# A fitted model's guesses for possibly hypothetical materials (not simulated directly)

Q: What does ML-r2SCAN meta-GGA give for rhombohedral LiPaO3 (R-3c)?
A: The mean electron mass is 12 electron masses.